Crystal  Method  Remark  Formation energy [eV/atom]
Si-Ta-Ti-O glass (cation ratio Si:Ta:Ti = 83:10:7)  ML-r2SCAN  a learned potential made the glass  -2.94
Si<sub>35</sub>Sc<sub>1.5</sub>O<sub>46.4</sub>N<sub>17.2</sub> glass  ML-r2SCAN  a learned potential made the glass  -2.34
amorphous Al51La35Si9Sc5 oxide  ML-r2SCAN  a learned potential made the glass  -3.37
Sc<sub>27.3</sub>Si<sub>12.3</sub>O<sub>50.1</sub>N<sub>10.3</sub> glass  ML-r2SCAN  a learned potential made the glass  -3.05
Te-Si-Sb-Se-Ge glass (23 at.% Si, 20 at.% Sb, 15 at.% Se and 7 at.% Ge, balance Te)  ML-r2SCAN+D3  a learned potential made the glass  -0.01
amorphous Mg49Al23Si19Th9 oxide  ML-r2SCAN  a learned potential made the glass  -3.02
Ti<sub>19</sub>Y<sub>9.9</sub>Si<sub>9.1</sub>O<sub>44</sub>N<sub>18</sub> glass  ML-r2SCAN  a learned potential made the glass  -2.60
Si<sub>23.8</sub>Y<sub>8.1</sub>Sc<sub>4.2</sub>Ti<sub>2.3</sub>O<sub>43.1</sub>N<sub>18.5</sub> glass  ML-r2SCAN  a learned potential made the glass  -2.59
Al<sub>14.3</sub>Si<sub>13.9</sub>Sc<sub>9.1</sub>La<sub>2.4</sub>O<sub>47.6</sub>N<sub>12.7</sub> glass  ML-r2SCAN  a learned potential made the glass  -2.79
aluminum silicon lanthanum oxide glass (Al<sub>0.38</sub>Si<sub>0.37</sub>La<sub>0.25</sub>O<sub>1.685</sub>)  ML-r2SCAN  a learned potential made the glass  -3.23
strontium silicon oxide glass (Sr<sub>0.68</sub>Si<sub>0.32</sub>O<sub>1.32</sub>)  ML-r2SCAN  a learned potential made the glass  -3.16
Te-As-Se glass (22 at.% As and 17 at.% Se, balance Te)  ML-r2SCAN+D3  a learned potential made the glass  0.09
Si<sub>24.1</sub>Sc<sub>13.6</sub>O<sub>49.9</sub>N<sub>12.5</sub> glass  ML-r2SCAN  a learned potential made the glass  -2.76
amorphous As17Ga12Ge6Se59S6  ML-r2SCAN+D3  a learned potential made the glass  -0.21
amorphous Sb47Y31Sc22 oxynitride with 21% N  ML-r2SCAN  a learned potential made the glass  -2.29
Si<sub>26.4</sub>Sr<sub>16.2</sub>O<sub>34.5</sub>N<sub>23</sub> glass  ML-r2SCAN  a learned potential made the glass  -2.32
amorphous S12Si5As3Se80  ML-r2SCAN+D3  a learned potential made the glass  0.00
amorphous As50Ga50  ML-r2SCAN+D3  a learned potential made the glass  -0.45
S-Se-Sb-Ge glass (20 at.% Se, 17 at.% Sb and 15 at.% Ge, balance S)  ML-r2SCAN+D3  a learned potential made the glass  -0.19
Se-Te-S-Si glass (31 at.% Te, 10 at.% S and 8 at.% Si, balance Se)  ML-r2SCAN+D3  a learned potential made the glass  -0.04
Te-Si-Se-Sb glass (21 at.% Si, 7 at.% Se and 5 at.% Sb, balance Te)  ML-r2SCAN+D3  a learned potential made the glass  0.00
As-Te-Ga-Sb glass (34 at.% Te, 20 at.% Ga and 4 at.% Sb, balance As)  ML-r2SCAN+D3  a learned potential made the glass  -0.09
Si<sub>25.6</sub>Mg<sub>7.6</sub>Ti<sub>5</sub>O<sub>48.2</sub>N<sub>13.6</sub> glass  ML-r2SCAN  a learned potential made the glass  -2.48
amorphous Ge19Ga4As77  ML-r2SCAN+D3  a learned potential made the glass  -0.07
aluminum tantalum silicon oxide glass (Al<sub>0.61</sub>Ta<sub>0.33</sub>Si<sub>0.06</sub>O<sub>1.86</sub>)  ML-r2SCAN  a learned potential made the glass  -3.04
amorphous Ga65Y17Ta10Ti8 oxynitride with 37% N  ML-r2SCAN  a learned potential made the glass  -1.99
S-Te-Ge glass (14 at.% Te and 9 at.% Ge, balance S)  ML-r2SCAN+D3  a learned potential made the glass  0.00
magnesium lanthanum scandium silicon oxide glass (Mg<sub>0.47</sub>La<sub>0.27</sub>Sc<sub>0.15</sub>Si<sub>0.11</sub>O<sub>1.32</sub>)  ML-r2SCAN  a learned potential made the glass  -3.22
amorphous As48Al38Y14 oxide  ML-r2SCAN  a learned potential made the glass  -2.64
amorphous Sb93La7 oxide  ML-r2SCAN  a learned potential made the glass  -1.86
amorphous As95Sr5 oxide  ML-r2SCAN  a learned potential made the glass  -1.82
amorphous Ge27Se45Te28  ML-r2SCAN+D3  a learned potential made the glass  -0.08